Values estimated by a neural network for real and hypothetical materials (not simulated directly).

We ran ML-hybrid DFT (HSE06) on a vacancy on the O sublattice (V_{O}) in TiO2 [R-3m, No. 166] (remark: further charges may be stable) and found that its transition level above valence band (+1/0) is 3.77 eV.

We ran ML-hybrid DFT (HSE06) on Se incorporated on the As sublattice (Se_{As}) in NbO(AsO4) [P4/n, No. 85] (remark: further charges may be stable) and found that its transition level above valence band (+1/0) is 3.80 eV.

We ran ML-r²SCAN with HSE06 band edges on the Cr self-interstitial (Cr_{i}) in MgCr2Se4 [C2/m, No. 12] (remark: further charges may be stable) and found that its transition level above valence band (+1/0) is 1.22 eV.

When interstitial As in AlAsO4 [C2/c] is calculated with ML-hybrid DFT (HSE06) (remark: further charges may be stable), the transition level above valence band (+1/0) is 4.55 eV.

When a F-on-P antisite defect (F_{P}) in SrMgPF [C2/c, No. 15] is calculated with ML-r²SCAN with HSE06 band edges (remark: further charges may be stable), the transition level above valence band (+1/0) is 1.66 eV.

When a vacancy on the O sublattice (V_{O}) in Ba2Nd4Zn3O11 [C2/c, No. 15] is calculated with ML-hybrid DFT (HSE06) (remark: further charges may be stable; 4f levels left out), the transition level above valence band (+1/0) is 2.80 eV.

When the As self-interstitial (As_{i}) in ordered Ga0.875In0.125As [F-43m, No. 216] is calculated with ML-hybrid DFT (HSE06) (remark: further charges may be stable), the transition level above valence band (+1/0) is 0.58 eV.

We ran ML-r²SCAN+rVV10 with HSE06 band edges on Br on Se's site in In7BSe20 [Cm] (remark: further charges may be stable) and found that its transition level above valence band (+1/0) is 0.91 eV.

We ran ML-DD-RSH-CAM on Li incorporated on the Ca sublattice (Li_{Ca}) in CaB4S7 [Pmn2_1, No. 31] (remark: further charges may be stable) and found that its transition level above valence band (+1/0) is 0.26 eV.

We ran ML-r²SCAN+rVV10 with HSE06 band edges on the S self-interstitial (S_{i}) in Mg3Hg3Te4S2 [Cc, No. 9] (remark: further charges may be stable) and found that its transition level above valence band (+1/0) is 0.26 eV.

When Cl incorporated on the O sublattice (Cl_{O}) in Ti3SiO8 [C222, No. 21] is calculated with ML-r²SCAN with HSE06 band edges (remark: further charges may be stable), the transition level above valence band (+1/0) is 3.75 eV.

When interstitial Ta in TaIrS4 [Pmn21] is calculated with ML-r²SCAN with HSE06 band edges (remark: further charges may be stable), the transition level above valence band (+1/0) is 1.06 eV.

We ran ML-r²SCAN with HSE06 band edges on a vacancy on the O sublattice (V_{O}) in SrLa2O4 [Pnma, No. 62] (remark: further charges may be stable) and found that its transition level above valence band (+1/0) is 4.29 eV.

We ran ML-hybrid DFT (HSE06) on the B self-interstitial (B_{i}) in B3AlAs4 [P-43m, No. 215] (remark: further charges may be stable) and found that its transition level above valence band (+1/0) is 0.73 eV.

We ran ML-hybrid DFT (HSE06) on Cl incorporated on the O sublattice (Cl_{O}) in Sr2In2O5 [Ima2, No. 46] (remark: further charges may be stable) and found that its transition level above valence band (+1/0) is 2.29 eV.

We ran ML-hybrid DFT (HSE06) on V on Cd's site in Cd3BeSe4 [P-43m] (remark: further charges may be stable) and found that its transition level above valence band (+1/0) is 1.28 eV.

When a H interstitial defect (H_{i}) in Rb2LiAl3Se6 [P2/c, No. 13] is calculated with ML-r²SCAN with HSE06 band edges (remark: further charges may be stable), the transition level above valence band (+1/0) is 1.67 eV.

We ran ML-DD-RSH-CAM on F incorporated on the Se sublattice (F_{Se}) in PbSe2 [I-42d, No. 122] (remark: further charges may be stable) and found that its transition level above valence band (+1/0) is 0.69 eV.

When S on O's site in AuSbOSe [P21] is calculated with ML-r²SCAN with HSE06 band edges (remark: further charges may be stable), the transition level above valence band (+1/0) is 0.06 eV.

We ran ML-r²SCAN+rVV10 with HSE06 band edges on a vacancy on the Te sublattice (V_{Te}) in KHoCdTe3 [Cmcm, No. 63] (remark: further charges may be stable; 4f levels left out) and found that its transition level above valence band (+1/0) is 0.52 eV.

We ran ML-hybrid DFT (HSE06) on N on S's site in CsMoS2 [P-43m] (remark: further charges may be stable) and found that its transition level above valence band (+1/0) is 0.44 eV.

When Br on O's site in TeSeO4 [Cc] is calculated with ML-hybrid DFT (HSE06) (remark: further charges may be stable), the transition level above valence band (+1/0) is 2.52 eV.

When Fe incorporated on the Te sublattice (Fe_{Te}) in Cd4TeSe2S [I-42m, No. 121] is calculated with ML-hybrid DFT (HSE06) (remark: further charges may be stable), the transition level above valence band (+1/0) is 0.71 eV.

When a H interstitial defect (H_{i}) in Si [Fd-3m, No. 227] is calculated with ML-hybrid DFT (HSE06) (remark: further charges may be stable), the transition level above valence band (+1/0) is 0.78 eV.